Crystal & Symmetry & Functional & Result \\
\hline
PdRuDySb$_2$ & I$\bar{4}$m2 & ML-r2SCAN & wavelength (dip in reflectance) 466 nm \\
CH$_5$N$_5$O$_6$PbS & P$\bar{1}$ & ML-r²SCAN+rVV10 shifted to the HSE06 gap & direct absorption at 589 nm 0.0 per μm \\